Rough figures, taken from calculations and perturbed at random

rock-salt MgO, F on O's site next to a vacancy of O; approximate HSE06; transition level for +3/+2 relative to the VBM 2.02 eV
diamond cubic Si [Fd-3m], germanium on the silicon site paired with platinum in place of one silicon atom; approximate HSE06; thermodynamic charge transition level (0/-1) from the valence band 0.84 eV
bixbyite Sc2O3, F_O-V_O complex; approximate HSE06; transition level above valence band (+2/+1) 4.22 eV
wurtzite GaN [P63mc], Cd_Ga-V_Ga complex; approximate HSE06 (remark: Cd_Ga–v_Ga can rearrange into a lower defect); transition level above valence band (-2/-3) 1.86 eV
baddeleyite (ZrO2), Sr_Zr-Ti_Zr pair; approximate HSE06 (remark: the host may rearrange around Sr_Zr–Ti_Zr(0)); location of ε(0/-2) above the valence band edge 2 eV
cubic BN, Si_B-Si_B complex; approximate HSE06; ε(+2/+1) − E_V 4.37 eV
monoclinic HfO2, substitutional Ca on the Hf site and one Lu atom in place of a host Hf atom side by side; approximate HSE06 (remark: the host may rearrange around Ca_Hf–Lu_Hf(0); the host may rearrange around Ca_Hf–Lu_Hf(-1)); transition level above valence band (0/-1) 0.8 eV
GaSb-I, Be on the Ga site paired with the Ga vacancy; approximate HSE06 (remark: Be_Ga–v_Ga(-1) may not be converged); thermodynamic -1/-2 level above the valence band 0.33 eV
low quartz (SiO2), C_Si-Li_i complex; approximate HSE06 (remark: C_Si–Li_i can rearrange into a lower defect); transition level above valence band (+1/0) 5.09 eV
Hf0.5Zr0.5O2 in hafnia's polar orthorhombic form, with Hf and Zr in alternate (001) planes, Sc_Hf-Y_Hf pair; approximate HSE06 (remark: the host may rearrange around Sc_Hf–Y_Hf(+2); the host may rearrange around Sc_Hf–Y_Hf(+1)); ε(+2/+1) above the valence band maximum -0.09 eV
α-SnO [P4/nmm], N occupying one O site and In substituting for Sn side by side; approximate HSE06; transition level for -1/-2 relative to the VBM 0.52 eV
rhombohedral LaAlO3, nearest-neighbor pair of a vacant O site and substitutional Mg on the Al sublattice; approximate HSE06; transition level above valence band (0/-1) 4.29 eV
bulk 2H-MoS2, Nb_Mo-P_S pair; approximate HSE06; -1/-2 charge-state transition energy above the VBM 0.71 eV
crystalline InGaZnO4, with Ga and Zn ordered in rows, F on O's site next to Sn on Ga's site; approximate HSE06; energy of the +2/0 transition above the valence band top 2.59 eV
C-type Y2O3, Hf on Y's site next to Hf on Y's site; approximate HSE06; +2/+1 ionization level above the VBM 4.58 eV
diamond, substitutional Be on the C site and P on the C sublattice side by side; approximate HSE06; thermodynamic 0/-1 level above the valence band 1.87 eV
β-Si3N4, substitutional Ti on the Si site and the Si-on-N substitution on neighbouring sites; approximate HSE06 (remark: some electrons of Si_N–Ti_Si(-3) may be the host's own; some electrons of Si_N–Ti_Si(-4) may be the host's own; Si_N–Ti_Si(-4) may not be converged); -3/-4 thermodynamic level (from VBM) 5.31 eV
4H-SiC, Sc_Si substitutional defect with substitutional Mg on the Si site as its nearest neighbour; approximate HSE06; ε(-2/-3) − E_V 1.33 eV
zinc-blende BAs, Si_B substitutional defect and the B vacancy side by side; approximate HSE06; -1/-2 ionization level above the VBM 1.29 eV
monoclinic Ga2O3, first-neighbour pair formed by C on the O sublattice and substitutional Fe on the Ga site; approximate HSE06 (remark: the host may rearrange around C_O–Fe_Ga(+6); C_O–Fe_Ga(+6) may not be converged; the host may rearrange around C_O–Fe_Ga(+5); C_O–Fe_Ga(+5) may not be converged); +6/+5 level, VBM-referenced 1.71 eV
zinc-blende InP, complex of the O_P substitutional defect and the In monovacancy at nearest-neighbour separation; approximate HSE06 (remark: O_P–v_In can rearrange into a lower defect); transition level above valence band (0/-1) 0.58 eV
A-type La2O3, Ge_La-N_O complex; approximate HSE06 (remark: Ge_La–N_O(+5) may not be converged); thermodynamic charge transition level (+5/+3) from the valence band 1.63 eV
wurtzite AlN, nearest-neighbor pair of carbon in place of one nitrogen atom and carbon in place of one nitrogen atom; approximate HSE06; E(-1/-2) − E_VBM 2.71 eV
α-Al2O3 [R-3c], Hf-on-Al substitution and Ge at a site normally held by Al on neighbouring sites; approximate HSE06 (remark: some electrons of Ge_Al–Hf_Al(-4) may be the host's own; Ge_Al–Hf_Al(-4) may not be converged; the host may rearrange around Ge_Al–Hf_Al(-4)); transition level above valence band (-2/-4) 8.29 eV
wurtzite ZnO, vacancy left by a missing O atom as a nearest neighbour of a vacant O site; approximate HSE06; +2/0 level relative to the VBM 1.95 eV
rutile SnO2, magnesium in place of one tin atom; approximate HSE06 (remark: the host may rearrange around Mg_Sn(+1)); (+1/0) level measured from the valence band maximum 0.33 eV
bixbyite In2O3 [Ia-3], nearest-neighbor pair of a N atom occupying an O site and Al at an In site; approximate HSE06; E(0/-1) − E_VBM 2.21 eV
zircon-type HfSiO4, interstitial H atom with a single O vacancy as its nearest neighbour; approximate HSE06; ε(-2/-3) referenced to the valence band edge 6.64 eV
CaF2 [Fm-3m], vacancy of F next to interstitial H; approximate HSE06 (remark: the atom fills the vacancy); (+2/0) level measured from the valence band maximum 4.37 eV
bromellite (BeO), Li substituting for Be paired with a vacant Be site; approximate HSE06 (remark: Li_Be–v_Be(+2) can rearrange into a lower defect; the host may rearrange around Li_Be–v_Be(+2); Li_Be–v_Be(+1) can rearrange into a lower defect; Li_Be–v_Be can rearrange into a lower defect); thermodynamic +2/+1 level above the valence band -0.16 eV
zircon (ZrSiO4), P_Si-V_Si pair; approximate HSE06 (remark: the host may rearrange around P_Si–v_Si(+2); P_Si–v_Si(+1) can rearrange into a lower defect; the host may rearrange around P_Si–v_Si(+1); P_Si–v_Si can rearrange into a lower defect; a lower state of P_Si–v_Si(+2) may be missing); +2/+1 thermodynamic level (from VBM) 1.51 eV